Rough figures, taken from calculations and perturbed at random

We ran approximate HSE06 on the Li_Mg-Sc_Mg complex in MgO [Fm-3m] and found that its Fermi-level-dependent binding energy at the valence band's top is 0.11 eV. We ran approximate HSE06 on interstitial Br atoms carrying total charge -1 in Y3Al5O12 (garnet) (remark: In r2SCAN a form with the displaced host atom further from the guest, or the host further rearranged, lies up to 0.9 eV below the lowest compact form) and found that its migration barrier (in all three dimensions) is 1.09 eV. We ran approximate HSE06 on the nearest-neighbour pair of Li substituting for Ga and Zn occupying one Ga site in beta-Ga2O3 (remark: the host may rearrange around Li_Ga–Zn_Ga(+1)) and found that its transition level above valence band (+1/0) is 1.53 eV. When a complex of a Si_Hf substitution and a vacant zirconium site in HfZrO4 [Pc] (an ordered alloy) is calculated with approximate HSE06 (remark: Si_Hf–v_Zr(0) can rearrange into a lower defect; the host may rearrange around Si_Hf–v_Zr(0); the host may rearrange around Si_Hf–v_Zr(-1); Si_Hf–v_Zr can rearrange into a lower defect), the distance of the 0/-1 level below the conduction band is 4.29 eV.